Within ML-r2SCAN, the neutral N vacancy (VN) in Dy2NH2 (No. 164) (N-rich conditions) is found to have an energy of formation of 4.2 eV.